ML estimates

When SrPdBi [I4/mmm] is calculated with ML-r2SCAN+rVV10, the elastic shear modulus is 22.9 GPa.
We ran ML-r2SCAN on Nb at infinite dilution in body-centered tetragonal In and found that its heat of solution with respect to the pure elemental solute is 1.20 eV.
When orthorhombic Bi2CuGa2AlSe8 [Ama2] is calculated with ML-r2SCAN+D4, the predicted energy band gap is 1.35 eV.
We ran ML-HSE06 on MnV5N3 [Cm] and found that its predicted energy band gap is 0.00 eV.
We ran ML-r2SCAN+rVV10 on the As(01-12)/ML GeS contact and found that its ideal work of separation (unrelaxed) is 0.40 J/m2.
We ran ML-r2SCAN on Ti5Os4Si [P4/mmm] and found that its plasma energy ħω_p is 2.91 eV.
When Ti2In5 in contact with AlN(0001) is calculated with ML-r2SCAN with HSE06 band edges (remark: this method failed a lab check), the barrier height Φ_Bn is 2.46 eV.
We ran ML-r2SCAN+rVV10 on the (211) surface of W3Ni2N [P4132] and found that its work function Φ is 4.48 eV.
When glassy Al0.37B0.33Si0.3O1.65 is calculated with ML-r2SCAN (remark: a learned potential made the glass), the total dielectric constant (electronic + ionic) is 4.88.
When amorphous W79Sr13Si8 oxide is calculated with ML-r2SCAN+rVV10 (remark: a learned potential made the glass), the Young's modulus (Y) is 36.8 GPa.
We ran an ML model of a learned potential on amorphous Sb80Sr11Mg9 oxide and found that its ρ_mass is 4.39 g/cc.
We ran ML-r2SCAN on monoclinic Pt3Sn10ZnAl2 [Cm] and found that its elastic shear modulus is 25.3 GPa.
We ran ML-HSE06 on monoclinic CuBS2 [P21] and found that its high-frequency relative permittivity is 6.73.
When trigonal Bi4In3La8Te4Se2 [P-3] is calculated with ML-r2SCAN+rVV10, the bulk modulus K is 52 GPa.
We ran ML-r2SCAN+rVV10 with HSE06 band edges on monolayer MoSe2 on Cr(110) (remark: this method failed a lab check) and found that its barrier height Φ_Bn is 0.81 eV.
When amorphous P68Al21B11 oxynitride with 18% N is calculated with ML-r2SCAN with HSE06's shift (remark: a learned potential made the glass; this method failed a lab check), the predicted E_Tauc is 6.27 eV.